ML-r²SCAN+U predicts that CuMg30MnO32 (P4/mmm, tetragonal) has a crystallographic density Dx of 3.78 g cm⁻³.